Rough figures, taken from calculations and perturbed at random

crystal  symmetry  case  functional  binding energy of the complex (positive means attraction) for neutral pair from neutral constituents [eV]
monoclinic HfO2  P21/c, No. 14  substitutional carbon on the oxygen site complexed with substitutional lutetium on the hafnium site  approximate DFT-HSE06  3.34